Machine-learning estimates, not calculations

According to ML-estimated HSE06, the As_Ga-V_N pair in wurtzite GaN has a pair binding energy for a Fermi level at the conduction band's bottom of 2.14 eV. At the ML-predicted HSE06 level, Nb on Si's site next to interstitial H in quartz (SiO2) (P3221) shows a binding energy associated with Nb_Si(-1) + H_i(-1) → Nb_Si–H_i(-2) of -0.11 eV. According to ML-HSE06, Mn in place of one Al atom paired with Zn on the Al site in theta-Al2O3 has a binding energy evaluated at the conduction band's bottom of -0.53 eV. At the estimated HSE06 level, a S_O substitution beside substitutional Al on the Zn sublattice in InGaZnO4 (P2/m) (an ordered alloy) shows a binding energy (positive if they attract) (Al_Zn(+1) + S_O(+4) → Al_Zn–S_O(+5)) of -1.69 eV. According to ML-predicted HSE06, a single F interstitial in the first coordination shell of the Y-on-Hf substitution in ferroelectric orthorhombic HfO2 has a binding energy of the 0 complex of 0.88 eV. According to surrogate HSE06, the first-neighbour pair formed by Ga occupying one Si site and a single Re atom replacing Si in 4H-SiC has an energy gain upon Ga_Si(-1) + Re_Si(+1) → Ga_Si–Re_Si(0) of 0.58 eV. According to ML-predicted HSE06, In occupying one Zr site paired with the Si_Zr substitutional defect at nearest-neighbour distance in monoclinic ZrO2 has a binding energy of the complex formed via In_Zr(0) + Si_Zr(+1) → In_Zr–Si_Zr(+1) of 0.59 eV. According to surrogate HSE06, a nearest-neighbor pair of a missing In atom and Cd at a Ga site in CuAu-I ordered InGaAs2 (P-4m2) (an ordered alloy) has a charge-neutral pair binding energy of 1.06 eV.